Machine-learning estimates, not calculations

FeRh(100) grown on NbSe₂(0001) / ML-r²SCAN+rVV10 / work of separation 2.36 J/m²
P-421c Pd4Se(110) on Fd-3m Si(110) / ML-r²SCAN+rVV10 (remark: this method failed a lab check: work of separation) / work of separation 3.93 J/m²
IrO₂(101) grown on Pd₄Se(100) / ML-r²SCAN+rVV10 / work of separation 2.12 J/m²
ErSb(100) grown on NaI(100) / ML-r²SCAN+rVV10 (remark: this method failed a lab check: work of separation) / work of separation 0.69 J/m²